A fitted model's guesses (not simulated directly):

Formula; Symmetry; System; Theory; Remark; Result
Zr₄PdPt; Cmmm; -; ML-DFT (r2SCAN); -; estimated band gap 0.00 eV
RbAgSeO₄; P6₃; V_Rb migration, ion charge: 2, path: the easiest; ML-HSE06 on a learned potential's paths; -; migration barrier 0.53 eV
Te₂C₃N₃; C2/m; -; ML-DFT (r2SCAN); -; phonon-limited resistivity at 300 K 59 μΩ cm
LiPt₂S₃Cl₃; Pbam; -; ML-rev-vdW-DF2; -; estimated band gap 1.08 eV
HfGeS₃; R3c; at 300 K; ML-r2SCAN+rVV10; -; isotopically pure lattice thermal conductivity 2.83 W/(m K)
CoRu₂B₂; P4/mbm; (211)-oriented surface; ML-DFT (r2SCAN); -; work function 4.94 eV
NaSc2CuS3; R3m; -; ML-DFT (r2SCAN); -; bulk modulus 69 GPa
Ho₈Cu₈PdPb₇; Fmm2; -; ML-DFT (r2SCAN); 4f levels left out; estimated band gap 0.00 eV
glassy Al₂O₃-TiO₂-MgO (27.7 mol% TiO₂ and 18.5 mol% MgO, balance Al₂O₃); -; -; ML-r2SCAN+rVV10; a learned potential made the glass; formation energy -3.22 eV/atom
C₂Li₁₀Ga₂Cr₄N₂O₁₂; P1̄; (12̄0)-oriented surface, from the bulk band edges; ML-hybrid DFT (HSE06); -; ionization energy 4.96 eV
V₂Ti; P3̄m1; -; ML-DFT (r2SCAN); -; phonon-limited resistivity at 300 K 75 μΩ cm
LiMn₄Nb₂Cu₂O₁₂; P4̄; -; ML-DFT (r2SCAN); -; formation energy -2.11 eV/atom
P6̄2m Pd₂Si(0001)/Ia3̄ Dy₂O₃(110); -; -; ML-r2SCAN+rVV10 with HSE06 band edges; "this method failed a lab check; 4f levels left out"; electron barrier 2.19 eV
glassy In₅₁Se₄₀As₉; -; -; ML-r2SCAN+rVV10; a learned potential made the glass; Young's modulus 39.7 GPa
Re(101̄0)–single-layer GaS interface; -; -; ML-r2SCAN+rVV10; -; unrelaxed work of separation 1.67 J/m²
La₂Zn₄PtSb₃; P4̄m2; -; ML-DFT (r2SCAN); -; plasma frequency 3.38 eV